To the reader: each result here is what a machine-learned model estimates the named functional would give, not a calculation or measurement. Some random noise has been added.

ML-HSE06 puts the attachment energy (one extra neutral interstitial joining a neutral cluster, positive if bound) for the Pt_i defect added to a complex of one vacancy and four Sn on adjoining lattice sites in diamond cubic Si (Fd-3m, #227) at 1.2 eV.
Density functional theory with ML-HSE06 puts the complex binding energy (positive = bound) for neutral defects for F on Si's site next to Se on Ge's site in zinc-blende SiGe (F-43m, an ordered alloy) at about 2.2 eV.
Within the ML-HSE06 approximation, the capture energy (drop in energy on adding one neutral interstitial to the neutral cluster) for interstitial W trapped by the dopant-decorated vacancy Sn2V in diamond-cubic Ge (Fd-3m) takes the value 2.6 eV.
With the ML-HSE06 functional, the association energy for neutral pair from neutral constituents (positive = bound) for H on Ge's site next to interstitial Pt in diamond-cubic Ge (Fd-3m) works out to 3.0 eV.
The ML-HSE06 number for the pairing energy for neutral defects (positive = bound) of Cl on Ge's site next to interstitial Mn in diamond-cubic Ge (Fd-3m) is about 2.16 eV.
The pair binding energy (positive = bound) for neutral defects for the oxygen interstitial next to the vanadium interstitial in diamond cubic Si (No. 227), according to ML-HSE06, is about 0.36 eV.
Applied to the Se–Pt complex (Se(Ge)–Pt(Ge)) in Ge, ML-HSE06 gives the complex binding energy (neutral pair from neutral constituents, positive if bound) as 1.9 eV.
Evaluating the total association energy (energy released when the vacancy and all dopants come together, all species neutral) for a dopant-vacancy complex of composition N2V in α-germanium with ML-HSE06 gives 3.3 eV.
Based on ML-HSE06, the association energy (neutral pair from neutral constituents, energy cost of separating the pair) for Mg on Ge's site next to interstitial S in diamond-cubic Ge (Fd-3m) is estimated at about 1.4 eV.
ML-HSE06 pairing energy (neutral pair from neutral constituents, positive = bound) for the complex formed by a substitutional Ca impurity at the Si site and a substitutional Cr impurity at the Ge site in zinc-blende Si0.5Ge0.5 (F-43m, long-range-ordered alloy): 2.18 eV.
For Na on Si's site next to Sb on Si's site in zinc-blende SiGe (F-43m, an ordered alloy), ML-HSE06 gives the E_bind (neutral defects, positive if bound) as 1.2 eV.
Evaluating the Eb for neutral pair from neutral constituents (> 0 is attractive) for the gold–beryllium complex (Au(Ge)–Be(Ge)) in diamond-cubic germanium with ML-HSE06 gives 0.7 eV.
